Estimates from a network trained on simulations for known or invented materials:

Be5Au on top of diamond(110)
functional: ML-r2SCAN with HSE06 band edges
remark: this method failed a lab check
electron Schottky barrier: 4.46 eV

AgZn on top of β-Ga2O3(100)
functional: ML-r2SCAN with HSE06 band edges
remark: this method failed a lab check
electron Schottky barrier: 0.36 eV

C49-TiSi2 on top of β-Ga2O3(010)
functional: ML-r2SCAN with HSE06 band edges
remark: this method failed a lab check
electron Schottky barrier: 0.17 eV

Nb3Pb on top of CdSe(0001)
functional: ML-r2SCAN with HSE06 band edges
remark: this method failed a lab check
electron Schottky barrier: -0.30 eV

LaSn3 on top of Ge(110)
functional: ML-r2SCAN with HSE06 band edges
remark: this method failed a lab check
electron Schottky barrier: 0.62 eV

Rh3Te2 on top of c-BN(001)
functional: ML-r2SCAN with HSE06 band edges
remark: this method failed a lab check
electron Schottky barrier: 3.61 eV

Pt2Si on AlGaN2(000-1)
functional: ML-r2SCAN with HSE06 band edges
remark: this method failed a lab check
electron Schottky barrier: 2.02 eV

PdH on top of H-terminated diamond(111)
functional: ML-r2SCAN with HSE06 band edges
remark: this method failed a lab check
electron Schottky barrier: 4.75 eV

Nb5Si3 on top of AlP(001)
functional: ML-r2SCAN with HSE06 band edges
remark: this method failed a lab check
electron Schottky barrier: 0.59 eV

Re2P on top of InAlP2(001)
functional: ML-r2SCAN with HSE06 band edges
remark: this method failed a lab check
electron Schottky barrier: 1.07 eV

W2B on Si(001)
functional: ML-r2SCAN with HSE06 band edges
remark: this method failed a lab check
electron Schottky barrier: 0.49 eV

YIr on top of SiGe(001)
functional: ML-r2SCAN with HSE06 band edges
remark: this method failed a lab check
electron Schottky barrier: 0.39 eV

Ti on top of 6H-SiC(000-1)
functional: ML-r2SCAN with HSE06 band edges
remark: this method failed a lab check
electron Schottky barrier: 0.44 eV

YCu5 on top of 6H-SiC(000-1)
functional: ML-r2SCAN with HSE06 band edges
remark: this method failed a lab check
electron Schottky barrier: 1.73 eV

WP2 on top of GaN(0001)
functional: ML-r2SCAN with HSE06 band edges
remark: this method failed a lab check
electron Schottky barrier: 0.83 eV

TiAl3 on top of GaAs(110)
functional: ML-r2SCAN with HSE06 band edges
remark: this method failed a lab check
electron Schottky barrier: 0.47 eV

V on top of Ge(111)
functional: ML-r2SCAN with HSE06 band edges
remark: this method failed a lab check
electron Schottky barrier: 0.59 eV

PdZn on top of AlSb(110)
functional: ML-r2SCAN with HSE06 band edges
remark: this method failed a lab check
electron Schottky barrier: 0.93 eV

Sc3Si5 on top of AlN(10-10)
functional: ML-r2SCAN with HSE06 band edges
remark: this method failed a lab check
electron Schottky barrier: 2.30 eV

MoIr3 on Ge(110)
functional: ML-r2SCAN with HSE06 band edges
remark: this method failed a lab check
electron Schottky barrier: 0.50 eV

VCoSi on CdSe(10-10)
functional: ML-r2SCAN with HSE06 band edges
remark: this method failed a lab check
electron Schottky barrier: -0.12 eV

BePd on AlN(10-10)
functional: ML-r2SCAN with HSE06 band edges
remark: this method failed a lab check
electron Schottky barrier: 2.87 eV

Pd3P on top of Ge(111)
functional: ML-r2SCAN with HSE06 band edges
remark: this method failed a lab check
electron Schottky barrier: 0.63 eV

ReSi on InP(001)
functional: ML-r2SCAN with HSE06 band edges
remark: this method failed a lab check
electron Schottky barrier: 0.39 eV